Output of a DFT surrogate for known or invented materials (not simulated directly):

At the ML-r²SCAN+rVV10 level, Fm-3m PbS(100) on P63/mmc ScAl3C3(0001) shows a minimum distance across the interface d_min of 2.45 Å.

According to ML-r²SCAN+rVV10, NbWTe₄ (P6̄m2) has a transverse acoustic velocity of 1.76 km s⁻¹.

According to ML-HSE06 with spin–orbit coupling, the InGaAs (25% In)–ZnSTe (81.25% Te) heterointerface grown on InP(001) has an estimated band gap of In₀.₂₅Ga₀.₇₅As of 0.62 eV.

According to ML-HSE, MgMnCoF6 (P-31c) has a below-bandgap Fresnel reflectance of 0.0386.

At the ML-r²SCAN level, Ag₂PdSrF₆ (P4/nbm) shows a longitudinal speed of sound of 3.70 km s⁻¹.

At the ML-r²SCAN level, SrCoPdGaSn (I4/mmm) shows an imaginary part of the relative permittivity at 633 nm of 16.9.

At the ML-r²SCAN+rVV10 level, FeVS₃F (R3̄m) shows a modulus of the electron spin polarization P(EF) of 5.5 %.

At the ML-r²SCAN level, Hf7NbGe2C2 (I4mm) shows a net magnetization of 0.000 μB per atom.

At the ML-r²SCAN+rVV10 level, CoCu (P1̄) shows a zero-point vibrational energy (ZPVE) of 35.0 meV atom⁻¹.

According to ML-HSE, Ca₃La₈Er₄S₇O₁₄ (Pnma) has a linear birefringence of 0.039.

At the ML-r²SCAN+U level, NaSrNiH₆ (F4̄3m) shows a paramagnetic Curie–Weiss temperature of 104 K.

According to ML-r²SCAN, Hf₅RhSn₃ (P6₃/mcm) has a reflectivity for light of wavelength 450 nm of 47.8 %.

At the ML-r²SCAN+U level, NaMnAs₂O₇ (C2) shows an estimated volumetric deformation potential of the energy gap of -1.47 eV.

According to ML-r²SCAN, BiGa₂LuO₆ (C2/c) has an estimated smallest valence-to-conduction band separation at the same k-point of 3.39 eV.

At the ML-r²SCAN level, VO(PO₄) (vanadyl phosphate) (P2₁/c) shows a universal elastic anisotropy index of 1.88.

According to ML-r²SCAN+rVV10 and r²SCAN, TlSrPSe₄ (P2₁/m) has a polaron effective mass mp* (holes) of 1.58 m0.